# Machine-learning estimates for materials that may not exist

ML-HSE predicts that monoclinic Cs₃NaAg₂As₂ in Pm, No. 6 has a predicted bandgap energy of 1.54 eV. ML-r2SCAN+rVV10 predicts that trigonal PbPtI₆ in P3̄1c, No. 163 (temperature: 300 K) has a lattice thermal conductivity without isotope scattering of 0.43 W/(m K). ML-r²SCAN gives monoclinic KLi₃Mg₆In₃S₂₁ in C2, No. 5 (remark: without LO-TO splitting) a highest optical phonon frequency at Γ of 502 1/cm. ML-r2SCAN+rVV10 predicts that trigonal Ca₃Be₃N₄ in P3̄, No. 147 has a CBM effective mass of 0.56 m_e.